Estimates, from a fitted model

# ML-estimated formation enthalpy per atom [eV/atom]; ML-estimated bulk modulus [GPa]; ML-estimated volume per atom [Å³/atom]; ML-estimated Debye temperature [K]; ML-estimated melting point T_m [kelvins]
cadmium tellurate is -1.27, 120, 12.72, 341, 1400
Hf3N2 is -1.63, 220, 13.81, 391, 3000
MnH4NO4 is -0.87, 25, 9.44, 326, 550
Rb4Fe2S5 is -1.13, 23, 28.9, 192, 1100
ZrCs2B2H4O8 is -2.24, 33, 13.35, 275, 1000
Ti0.82Cr0.2S2 [P-3m1, trigonal] is -1.33, 49, 18.52, 345, 1400
C3Ga is 0.34, 76, 13.01, 424, 1300
SmRb3Cl6 is -2.41, 16, 35.6, 160, 1100
Tm4Sr3O9 is -3.64, 120, 15.22, 387, 2400
Ti0.7Hf0.3O2 is -3.42, 180, 10.94, 560, 2100
Y0.1Sc0.9PO4 is -3.29, 150, 11.09, 673, 1800
TiNi2Ge is -0.57, 170, 12.60, 306, 1700
Cd2K3Cl7 is -1.83, 22, 27.4, 207, 750
SrCNO is -1.67, 54, 14.30, 278, 1200
Ar3TbPt is -0.69, 31, 26.2, 155, 780
F16K3NbSe2 is -2.50, 14, 16.11, 203, 500